Neural-network predictions (not first-principles results).

1. PbLa2S2 (I4/mmm), (001) surface: ML-r²SCAN work function 4.3 eV
2. amorphous Co62Ge38 oxide: ML-r2SCAN+rVV10 (remark: a learned potential made the glass) density 4.9 g/cm³
3. In0.125Al0.25Ga0.625As0.5625Sb0.4375–In0.375Ga0.625As heterointerface on a (001) InAs0.5625P0.4375 substrate: ML-HSE06 + spin-orbit coupling (remark: this method failed a lab check) hole barrier from the first layer into the second 0.1 eV
4. Mo2N (R-3m, No. 166): ML-r²SCAN mean linear thermal expansion at 300 K 5 ppm/K
5. La3YInBiO10 (P2, No. 3): ML-HSE estimated band gap 3.3 eV
6. Cs2HfTa3O9F3 (P-43m, No. 215): ML-r²SCAN electronic permittivity by r2SCAN 3.6
7. PrNi2As2 (I4/mmm, No. 139): ML-r²SCAN plasma frequency 4.4 eV
8. PtMgNi4 (F-43m), (111) surface: ML-RPBE adsorption energy of OOH by RPBE 2.9 eV
9. amorphous Al2O3–crystalline Ti3ZrC4 interface, interfacial oxygen 2 nm⁻²: ML-r²SCAN (remark: a learned potential made the glass; this method failed a lab check) effective work function 3.5 eV
10. PdSeO4 (C2/c, No. 15), substitutional N impurity at the O site: ML-r2SCAN with HSE06 band edges (remark: further charges may be stable) transition level above valence band (+1/0) 0.7 eV
11. SrW5Si3 (Imma, No. 74), (Sr_W + W_Sr) defect complex, charge: 0: ML-r²SCAN energy to exchange two nearby atoms 5.1 eV
12. Zr5SiSb3 (P63/mcm): ML-r2SCAN+rVV10 plasma frequency 2.6 eV
13. Ta5Si3 (P63/mcm, No. 193), Ta diffusion via vacancies, path: the easiest: ML-r2SCAN on a learned potential's paths migration barrier 2.3 eV
14. TaS2 on top of AlGaSb2 (001): ML-r²SCAN interface energy 0.0 J/m²
15. In0.8125Al0.1875P–AlAs0.875P0.125 heterointerface on a (110) InP substrate: ML-HSE06 + spin-orbit coupling (remark: this method failed a lab check) hole barrier from the first layer into the second -0.1 eV
16. amorphous Sm0.6Zr0.4O1.7 gate dielectric on GaN: ML-r2SCAN with hybrid band edges (remark: a learned potential made the glass; this method failed a lab check; 4f levels left out) electron barrier 1.5 eV